Estimates for ideal, clean interfaces

According to surrogate r²SCAN+rVV10, Cs<sub>2</sub>SnCl<sub>6</sub> (100) on a BaTe (100) substrate has a W<sub>sep</sub> of 0.2 J/m2.
According to surrogate r²SCAN+rVV10, Nb<sub>2</sub>AlC (0001) on a Ru<sub>5</sub>Si<sub>3</sub> (110) substrate has a W<sub>sep</sub> of 5.33 J/m2.
According to surrogate r²SCAN+rVV10, AuSn (0001) on a GeS (100) substrate (remark: this method failed a lab check: work of separation) has a W<sub>sep</sub> of 0.87 J/m2.
At the surrogate r²SCAN+rVV10 level, Ca<sub>2</sub>AsI (0001) on a La<sub>2</sub>SiO<sub>5</sub> (100) substrate shows a W<sub>sep</sub> of 0.25 J/m2.
At the surrogate r²SCAN+rVV10 level, Pd<sub>3</sub>S (001) on a V<sub>3</sub>Si (110) substrate shows a W<sub>sep</sub> of 4.79 J/m2.
At the surrogate r²SCAN+rVV10 level, CoGa (110) on a NiAl (111) substrate shows a W<sub>sep</sub> of 3.22 J/m2.
According to surrogate r²SCAN+rVV10, Fm-3m Co2MnGe(110) on F-43m GaAs(110) (remark: this method failed a lab check: work of separation) has a W<sub>sep</sub> of 2.21 J/m2.
At the surrogate r²SCAN+rVV10 level, P21/m Ir4Si5(001) on Pm-3m TbMg(100) shows a W<sub>sep</sub> of 3.61 J/m2.
At the surrogate r²SCAN+rVV10 level, CaMg<sub>2</sub>N<sub>2</sub> (0001) on a Ba<sub>2</sub>In<sub>2</sub>O<sub>5</sub> (100) substrate shows a W<sub>sep</sub> of 1.53 J/m2.
At the surrogate r²SCAN+rVV10 level, Nb<sub>3</sub>Se<sub>4</sub> (11-20) on a Co<sub>2</sub>FeAl (111) substrate shows a W<sub>sep</sub> of 2.06 J/m2.
According to surrogate r²SCAN+rVV10, ZrSi (001) on a Si (100) substrate (remark: this method failed a lab check: work of separation) has a W<sub>sep</sub> of 2.19 J/m2.
According to surrogate r²SCAN+rVV10, Co<sub>2</sub>FeSi (100) on a GaAs (110) substrate (remark: this method failed a lab check: work of separation) has a W<sub>sep</sub> of 2.11 J/m2.
At the surrogate r²SCAN+rVV10 level, CuInSe<sub>2</sub> (110) on a Si<sub>2</sub>CN<sub>4</sub> (100) substrate shows a W<sub>sep</sub> of 0.57 J/m2.
At the surrogate r²SCAN+rVV10 level, IrF<sub>3</sub> (10-11) on a PtS (110) substrate shows a W<sub>sep</sub> of 1.49 J/m2.
According to surrogate r²SCAN+rVV10, HfH<sub>2</sub> (112) on a NbAs (001) substrate has a W<sub>sep</sub> of 2.96 J/m2.
According to surrogate r²SCAN+rVV10, Ta<sub>2</sub>B (211) on a SrO (100) substrate (remark: this method failed a lab check: work of separation) has a W<sub>sep</sub> of 1.42 J/m2.